{"compound": "TmN", "space_group": "Fm-3m", "method": "ML-r²SCAN", "static dielectric constant κ": 77}
{"compound": "BaCo2(PO4)2", "space_group": "P63", "method": "ML-r2SCAN+U and HSE06", "static dielectric constant κ": 8.0}
{"compound": "LaZn₂VN₄", "space_group": "I4̄2m, #121", "method": "ML-r²SCAN", "static dielectric constant κ": 22.3}
{"compound": "Dy2O3", "space_group": "Amm2", "method": "ML-PBE0", "static dielectric constant κ": 16.4}